Rough figures, taken from calculations and perturbed at random

{"compound": "monoclinic HfO2", "space_group": "P2_1/c", "system": "complex formed by Mg on the Hf site and Mg on the Hf site", "method": "approximate HSE06", "association energy (energy released on pairing) for (Mg_Hf–Mg_Hf)²⁻ from Mg_Hf²⁻ + Mg_Hf⁰ [eV]": 0.8}
{"compound": "4H-SiC", "system": "complex formed by a C-site vacancy and vanadium on the Si site", "method": "approximate HSE06", "association energy (energy released on pairing) for (vanadium_Si–V_C)⁺ from vanadium_Si⁰ + V_C⁺ [eV]": 2.13}